Estimates, from a fitted model

Columns: ML-estimated energy gap [eV]; ML-estimated bulk modulus B [GPa]
MnCsCO3F 5.26 53
Mn0.61Ga2Zn0.39Se4 2.45 46
Mo0.98Fe0.02O2 1.08 230
PtAg8O6 1.01 100
YCsSiS4 3.76 25
Cs0.2KNa1.8Sb 1.03 20
MgSnO3 4.58 160
Lu3K3P4S16 3.08 25
Li3.85Mn1.15TeO6 2.93 100
Cu2GeS1.73Se1.27 1.37 72
Zr0.95Hf0.05S2 1.79 38
Te0.9S0.1 0.54 20
LaBe2Bi2 0.22 60
Fe0.9Co0.1O 1.66 160
AgZn3SbTe2Se3 1.16 43
CsSb1.94Bi0.06Cl5O8 3.08 15
Ge0.35Sn0.65S 1.29 38
Hg3Mo2N2Cl9 2.54 17
AgInGeTe4 0.82 28
LiZn2B3O7 4.47 80
Zr3La2SrO10 5.08 150
MnAg6S4 (space group P63mc) 1.17 61
V3P2O9 1.09 100
InO7SbY2 (space group Fd-3m) 4.52 180